Surrogate-model predictions

ML-predicted HSE06 gives the Sc_Hf substitutional defect next to Se at a site normally held by O in polar orthorhombic HfO2 (Pca21) a binding energy associated with Sc_Hf(-1) + Se_O(+2) → Sc_Hf–Se_O(+1) of 0.87 eV.